A machine-learned model estimated all of the following values to approximate the stated functional; they are not calculations or measurements. Some random noise has been added.

The value we adopt for the ML-HSE06 binding energy (separated minus paired, all defects neutral) of Mn at a site normally held by Ge with In on the Ge sublattice as its nearest neighbour in SiGe (F-43m) is 0.4 eV.
ML-HSE06 | Ge (Fd-3m) containing a substitutional In atom and a substitutional Al atom as nearest neighbours | pair dissociation energy (energy needed to split the neutral pair into isolated neutral defects) | about 0.0 eV
What does ML-HSE06 give for the pair binding energy (energy of the isolated neutral defects minus that of the neutral pair) of interstitial Ni adjacent to substitutional Cu on the Ge site in SiGe (F-43m)? 1.45 eV.
Entry for the H_i defect next to Pt substituting for Si in SiGe, ordered as zinc blende (the real alloy is random): ML-HSE06 complex binding energy (sum of the two neutral formation energies minus that of the neutral pair) = about 2.1 eV.
For a monovacancy with two Be substituted in its first shell in silicon after capturing the Pt interstitial (remark: all defects neutral), the ML-HSE06 incremental interstitial binding energy is 4.3 eV.
The ML-HSE06 attachment energy (one extra neutral interstitial joining a neutral cluster, positive if bound) for one Co atom in an interstitial position held at a vacancy with four Sn on neighbouring lattice sites in Si (Fd-3m) is 1.90 eV.
For a single Co interstitial and the Cu_Si substitutional defect on neighbouring sites in SiGe, ordered as zinc blende (the real alloy is random), we find the ML-HSE06 binding energy (neutral pair relative to its separate neutral parts, positive if bound) to be 1.4 eV.
The pair stabilization energy (energy saved by combining two neutral defects into a neutral complex) that ML-HSE06 assigns to a pair of adjacent defects in Ge (Fd-3m) comprising the W interstitial and a single Cr atom replacing Ge is 2.55 eV.
As for the first-neighbour pair formed by one Au atom in an interstitial position and As occupying one Ge site in SiGe, ordered as zinc blende (the real alloy is random), the binding energy (cost of moving the two defects far apart, all species neutral) with ML-HSE06 comes out at 0.4 eV.
In this work, the defect binding energy (pair and separate parts all uncharged, positive means bound) for one O atom in an interstitial position as a nearest neighbour of the Ag_Si substitutional defect in SiGe (F-43m) at the ML-HSE06 level is about 0.60 eV.
For Ta at an interstitial site and a single Ta interstitial in adjacent positions in the germanium lattice, the neutral complex binding energy at the ML-HSE06 level of theory is 1.4 eV.
In the case of the defect in Si (Fd-3m) made by adding an extra O atom between lattice sites to a single Sn4V defect (remark: all defects neutral), the incremental interstitial binding energy from ML-HSE06 is 0.5 eV.
